Surrogate-model predictions

When substitutional Sc on the Ga site immediately neighbouring a single O interstitial in In0.5Ga0.5As, with In and Ga in alternate (001) planes (the real alloy is mostly random) is calculated with ML-estimated HSE06, the charge-conserving binding energy for Sc_Ga(0) + O_i(0) → Sc_Ga–O_i(0) is 0.31 eV.

When the Ba_Si-C_O pair in α-quartz SiO2 is calculated with ML-estimated HSE06 (remark: shallow levels aren't counted), the thermodynamic -2/-4 level above the valence band is 6.76 eV.

When I on O's site next to Zn on Ga's site in monoclinic Ga2O3 is calculated with surrogate HSE06 (remark: shallow levels aren't counted), the ε(+4/+2) − E_V is 0.64 eV.

We ran ML-HSE06 on Ta substituting for Hf adjacent to one Lu atom in place of a host Hf atom in polar orthorhombic HfO2 (space group Pca21) and found that its binding energy with pair and constituents neutral is 4.35 eV.